Rough figures, taken from calculations and perturbed at random.

At the approximate r2SCAN+rVV10 with HSE06 band edges level, the ΔEv (bottom layer relative to the top layer) for a vertical MgPSe3/SnSe2 heterostructure of monolayers (remark: this method failed a lab check: barrier for holes) is about 0.3 eV.
At the approximate HSE06 (VASP, unrelaxed, k points: 2) level, the change in n-type Schottky barrier height for P in a void of the film (site 1, with 1 Ti, 2 Ge and 4 Si as neighbours) at a contact of amorphous Ti0.50(Si,Ge)0.50 on Si0.5Ge0.5, sample 14 is 0.06 eV.
For the Hg0.0625Mg0.9375Se0.625Te0.375/Al0.625Ga0.375P0.0625Sb0.9375 interface, pseudomorphic on GaSb(110) (remark: this method failed a lab check: barrier for electrons), the approximate HSE06+SOC ΔEc (second layer relative to the first layer) is 0.3 eV.
Going by approximate r2SCAN, the donor level (0/1+) above Ev for Sc incorporated on the Si sublattice paired with vanadium incorporated on the Si sublattice in 4H-SiC should be about -0.7 eV.
In approximate HSE06, the double donor level (1+/2+) below Ec associated with Li on Al's site next to S on N's site in wurtzite AlN (P63mc) is about 5.60 eV.
Q: What is the approximate HSE06+SOC change in n-type Schottky barrier height for the Al dopant occupying Si site 3 in plane 1 of an amorphous Ti0.50Si0.50 contact to Si (4 Ti and 2 Si nearest neighbors, sample 6)? A: about 0.09 eV.
The Eb for Mg_{Al}[0] + Zr_{Al}[1+] → (Mg_{Al}-Zr_{Al})[1+] (energy cost of separating the pair) for Mg incorporated on the Al sublattice paired with Zr incorporated on the Al sublattice (MgAl–ZrAl) in wurtzite AlN (P6_3mc, no. 186), according to approximate HSE06, is 0.93 eV.
Within the approximate HSE06 approximation, the Eb for neutral pair from neutral constituents (energy cost of separating the pair) for Ga incorporated on the Ti sublattice paired with Mg incorporated on the Ti sublattice (GaTi–MgTi) in rutile TiO2 (remark: sensitive to the host's soft mode; Ga_Ti–Mg_Ti(0) may not be converged) takes the value -0.36 eV.
Density functional theory with approximate r2SCAN+rVV10 with HSE06 band edges puts the ΔEc (top layer relative to the bottom layer) for a vertical BiTeI/InSe heterostructure of monolayers at about -1.11 eV.
Question: For interstitial F at the In0.5Al0.5As/In0.5Ga0.5As(001) interface (1.44 x 10^14 cm^-2), what is the segregation energy E_seg from the In0.5Ga0.5As interior in approximate HSE06? Answer: -0.7 eV.
Entry for a vertical CaFI/BiI3 heterostructure of monolayers (remark: this method failed a lab check: barrier for holes): approximate r2SCAN+rVV10 with HSE06 band edges ΔEv (bottom layer relative to the top layer) = 0.31 eV.
With approximate HSE06, the E_mig within the (0 0 1) plane for vacancy-assisted diffusion of substitutional F on O sites in BeO (P6_3mc, no. 186, wurtzite, triply positive) (remark: The guest and the vacancy have formal charges of one sign, so they may repel, and be kept together only by the definition) is 1.75 eV.
For Hf incorporated on the Y sublattice paired with N incorporated on the O sublattice (HfY–NO) in cubic Y2O3, the metastable transition level (3+/4+) above Ev expected from approximate HSE06 is about 0.45 eV.
For vacancy-assisted diffusion of substitutional Co on Cu sites in Cu (Fm-3m, no. 225, fcc), the approximate r2SCAN activation energy for diffusion is about 2.2 eV.
